Values estimated by a neural network (not simulated directly).

At the ML-r2SCAN+rVV10 level, P63/mmc V2AlC(0001) on F-43m GaSb(111)A (remark: this method failed a lab check) shows a work of separation of 3.01 J/m².